Crystal & Symmetry & Case & Theory & Remark & Result \\
\hline
Cr3Ge on ZnTe(110) & - & - & ML-r2SCAN with HSE06 band edges & this method failed a lab check & E$_c$ − E$_F$ at the interface 1.1 eV \\
Mg6Mn3InB5O20 & Cc & - & ML-r2SCAN+U and HSE06 & - & high-frequency relative permittivity 3.6 \\
trigonal Np$_2$H$_2$SeS & P-3m1 & C$_{\mathrm{S}}$ & ML-r2SCAN with HSE06 band edges & further charges may be stable & acceptor ionization energy (0/−) 0.6 eV \\
Fm-3m Ir2P(110) on P-3m1 ThCu2P2(0001) & - & - & ML-r2SCAN+rVV10 with HSE06 band edges & this method failed a lab check & E$_c$ − E$_F$ at the interface 0.0 eV \\
LaYO$_3$/PbSn$_{0.25}$Zr$_{0.75}$O$_3$ interface, (001) orientation, at the in-plane lattice constant of Ba$_{0.5}$Pb$_{0.5}$TiO$_3$ & - & - & an ML model of a dielectric-dependent hybrid + SOC & this method failed a lab check & CBO (PbZr$_{0.75}$Sn$_{0.25}$O$_3$ − LaYO$_3$) -3.1 eV \\
orthorhombic YZrSi$_2$ & Amm2 & - & ML-r²SCAN & - & average linear thermal expansivity at T = 300 K 9 10⁻⁶/K \\
GdAuO3 & #62 & neodymium at the gold position & ML-HSE06 & further charges may be stable; 4f levels left out & (+/0) defect level above the top of the valence band 0.5 eV \\
PdCoO$_2$ on top of Si(110), with interfacial Se & - & - & ML-r2SCAN with HSE06 band edges & this method failed a lab check & E$_c$ − E$_F$ at the interface 0.1 eV \\
trigonal SrMg$_2$P$_2$ & P-3m1 & (01-12) slab & ML-r2SCAN+rVV10 & - & IP 4.0 eV \\
monoclinic Zn$_2$MgSnSe$_3$S & Cc & - & ML-r²SCAN & - & r2SCAN electronic dielectric constant 7.0 \\
Cd(0001) on top of W$_5$Si$_3$(101) (W5Si3 type) & - & - & ML-r2SCAN+rVV10 & this method failed a lab check & separation work 2.0 J m-2 \\
MoIr on ZnSe(001) & - & - & ML-r²SCAN & - & interfacial energy γ 1.7 J m-2 \\
bcc Ta & - & dilute Zr solute & ML-r²SCAN & - & impurity solution energy relative to its pure element 0.7 eV \\
a-Hf$_{0.78}$Al$_{0.22}$O$_{1.89}$ & - & - & ML-r²SCAN & a learned potential made the glass & static dielectric constant 17 \\
monoclinic Na$_4$RuO$_4$ & C2/m & - & ML-r²SCAN & - & K$_0$ 62 GPa \\
monoclinic HfNi$_3$Ge$_2$ & C2/m & (40-1) slab & ML-r²SCAN & - & surface energy per unit area 1.8 J m-2 \\